Estimates, from a fitted model

# ML-estimated band gap [eV]; ML-estimated Debye temperature [K]; ML-estimated thermal conductivity [W/(m K)]; ML-estimated enthalpy of formation from the elements [eV/atom]; ML-estimated volume per atom [Å³]
Rb₀.₄K₀.₆Br | 6.95 150 1.96 -2.03 38.2
Y2GeBr2O11 | 4.17 350 1.90 -1.47 14.42
Ba3Al2P4 | 1.78 280 1.52 -1.16 27.8
KPbCO₃F | 4.37 250 1.00 -1.89 16.16
C₁₀.₅O₀.₅Cl₇ | 2.24 200 2.93 0.00 17.11
BiPdNbO5.4Se0.6 | 1.72 310 1.71 -1.67 13.78
LiGa₀.₈₈In₀.₁₂Te₂ | 1.98 190 3.23 -0.71 29.5
orthorhombic SrSmO₃ [No. 62] | 4.63 390 2.29 -3.31 15.66
Rb₀.₄Na₀.₆V₃Co₅O₁₃ | 2.01 470 2.92 -1.95 11.75
Rb₁.₉₆K₀.₀₄Co₃S₄ | 1.22 230 1.83 -0.86 22.6
monoclinic FSe₂O₂Cl [No. 14] | 3.49 190 1.35 -0.86 18.81
CrFeSb₁.₈₈Bi₀.₁₂O₆ | 1.76 380 2.28 -1.70 12.90
Na₃YSi₃O₈ | 6.22 510 2.23 -3.03 13.54
Ag2In2SnS6 | 1.71 220 0.86 -0.53 22.1
Ba₅P₃ | 0.95 190 0.94 -1.12 35.1
cubic Pb₀.₈₃Sr₀.₁₇S [No. 225] | 1.09 210 0.93 -0.82 26.5